Machine-learning estimates, not calculations

formula, functional, remark, W_sep [J m⁻²]
rhombohedral LaAlO₃(101̄4) deposited on tetragonal Ba₃SiO₅(112), ML-estimated r2SCAN+rVV10, -, 0.68
Al(001) on Si3N4(10−10) (α-silicon nitride structure), ML-estimated r2SCAN+rVV10, this method failed its lab check, 2.71
Pm-3m TiRe(111) on I4/m Nb5Te4(110), ML-estimated r2SCAN+rVV10, -, 2.65
cubic LuRh₂(110) deposited on Chevrel-phase Mo₃Te₄(011̄2), ML-estimated r2SCAN+rVV10, -, 1.87